triclinic VPbO3 (space group #2), temp. 300 K by ML-r2SCAN+U => phonon thermal conductivity of the isotopically pure crystal 2.5 W m-1 K-1
tetragonal AgSrSeF (space group #129), temp. 300 K by ML-DFT-r2SCAN => phonon thermal conductivity of the isotopically pure crystal 1.2 W m-1 K-1
cubic Ga6Sr4O12S (space group #217), temp. 300 K by ML-DFT-r2SCAN => phonon thermal conductivity of the isotopically pure crystal 1.3 W m-1 K-1
tetragonal AgYS2 (space group #109), temp. 300 K by ML-r2SCAN+rVV10 => phonon thermal conductivity of the isotopically pure crystal 1.3 W m-1 K-1
tetragonal ZnMgCl4 (space group #110) by ML-r2SCAN+rVV10 => isotope-pure κ_ph at room temperature, averaged over directions (BTE, r2SCAN) 0.6 W m-1 K-1
orthorhombic TaMg2P3 (space group #36) by ML-DFT-r2SCAN => isotope-pure κ_ph at room temperature, averaged over directions (BTE, r2SCAN) 11 W m-1 K-1
monoclinic ScB3HO5 (space group #12) by ML-DFT-r2SCAN => isotope-pure κ_ph at room temperature, averaged over directions (BTE, r2SCAN) 9 W m-1 K-1
monoclinic Cu2Rb2S3 (space group #5) by ML-DFT-r2SCAN => isotope-pure κ_ph at room temperature, averaged over directions (BTE, r2SCAN) 0.9 W m-1 K-1